Machine-learning estimates, not calculations

ML-r²SCAN+rVV10 run on rhombohedral Pt₃Te₄ (0001)/tetragonal TiAlN₂ (001) [rock salt (100)] junction finished: work of separation per unit area = 1.3 J/m²
ML-r²SCAN+rVV10 run on rock-salt LiF (100)/orthorhombic TlI (111) junction finished: work of separation per unit area = 0.2 J/m²
ML-r²SCAN+rVV10 run on Pnma Ca2Si(001) on R-3 MgTiO3(10-14) finished: work of separation per unit area = 1.5 J/m²
ML-r²SCAN+rVV10 run on CsCl-type TbZn (100)/trigonal Hf₂N₂S (011̄1) junction (remark: this method failed a lab check: work of separation) finished: work of separation per unit area = 2.3 J/m²
ML-r²SCAN+rVV10 run on trigonal MgI₂ (0001)/hexagonal InN (0001)A junction finished: work of separation per unit area = 0.2 J/m²
ML-r²SCAN+rVV10 run on monoclinic NbSe₃ (101̄)/hexagonal NiAs (101̄0) junction finished: work of separation per unit area = 0.4 J/m²
ML-r²SCAN+rVV10 run on tetragonal GeO₂ (101)/paraelectric BaAl₂O₄ (0001) junction finished: work of separation per unit area = 2.1 J/m²
ML-r²SCAN+rVV10 run on Im-3m Na(110) on I4/mcm Ta2Ni(110) finished: work of separation per unit area = 1.5 J/m²
ML-r²SCAN+rVV10 run on rhombohedral RbErS₂ (101̄4)/cubic InAs (110) junction finished: work of separation per unit area = 0.5 J/m²
ML-r²SCAN+rVV10 run on α-Ga (111)/cubic BaF₂ (110) junction (remark: this method failed a lab check: work of separation) finished: work of separation per unit area = 0.6 J/m²
ML-r²SCAN+rVV10 run on Im-3m W(110) on Fm-3m KCl(110) (remark: this method failed a lab check: work of separation) finished: work of separation per unit area = 0.5 J/m²
ML-r²SCAN+rVV10 run on P42/mnm TaO2(100) on Cmmm BiTi8O7(010) finished: work of separation per unit area = 1.6 J/m²
ML-r²SCAN+rVV10 run on cubic YB₁₂ (110)/hexagonal TiSe (101̄0) junction finished: work of separation per unit area = 2.3 J/m²
ML-r²SCAN+rVV10 run on cubic LaRu₂ (110)/cubic Ni₃Ge (100) junction finished: work of separation per unit area = 4.3 J/m²
ML-r²SCAN+rVV10 run on hexagonal MgB₂ (101̄0)/grossite CaAl₄O₇ (100) junction (remark: this method failed a lab check: work of separation) finished: work of separation per unit area = 1.4 J/m²
ML-r²SCAN+rVV10 run on Rh (001) on Ti-terminated CaTiO₃ (010) (remark: this method failed a lab check: a work of adhesion's change between two substrates) finished: interface separation energy = 1.9 J/m²
ML-r²SCAN+rVV10 run on hexagonal La₁₀Si₈O₃ (101̄0)/D022 NbGa₃ (101) junction finished: work of separation per unit area = 2.5 J/m²
ML-r²SCAN+rVV10 run on hexagonal Pt₂Si₃ (101̄0)/chalcopyrite MgGeP₂ (001) junction (remark: this method failed a lab check: work of separation) finished: work of separation per unit area = 1.6 J/m²
ML-r²SCAN+rVV10 run on L12 CuAu₃ (100)/tetragonal Nb₅Te₄ (110) junction finished: work of separation per unit area = 1.5 J/m²
ML-r²SCAN+rVV10 run on Pm-3m PrCd(111) on P4/nmm SrTiN2(001) (remark: this method failed a lab check: work of separation) finished: work of separation per unit area = 1.2 J/m²
ML-r²SCAN+rVV10 run on cubic CdS (111)A/wurtzite CuI (101̄0) junction finished: work of separation per unit area = 0.6 J/m²
ML-r²SCAN+rVV10 run on trigonal Co₂AlSi₂ (0001)/tetragonal Sr₂TiO₄ (001) junction (remark: this method failed a lab check: work of separation) finished: work of separation per unit area = 1.2 J/m²
ML-r²SCAN+rVV10 run on hexagonal La₁₀Si₈O₃ (101̄0)/L12 ScRh₃ (111) junction finished: work of separation per unit area = 3.2 J/m²
ML-r²SCAN+rVV10 run on Rh (111) on Sn-terminated SrSnO₃ (010) (remark: this method failed a lab check: a work of adhesion's change between two substrates) finished: interface separation energy = 2.2 J/m²